# Predictions of a model fitted to DFT for known or invented materials

- ScSb3Te6 in R-3m, no. 166, (0001) slab, from the bulk band edges: ML-DFT-HSE06 VBM depth below vacuum 5.31 eV
- Sr2NiWO6 (strontium nickel tungstate) in P21/c, no. 14, (001) slab, from the bulk band edges: ML-DFT-HSE06 VBM depth below vacuum 5.11 eV
- LiBa3SiTe4I3 in P63, Sb on Te's site: an ML model of the study of a defect (r2SCAN, against HSE06's band edges) (remark: further charges may be stable) mid-gap defect formation energy in the most favourable chemical-potential limit 1.77 eV
- Pt (001)/Mo2N (001) (anti-anatase type): ML-r2SCAN+rVV10 (remark: this method failed a lab check) reversible work per unit area to separate the interface into two free surfaces 4.17 J/m^2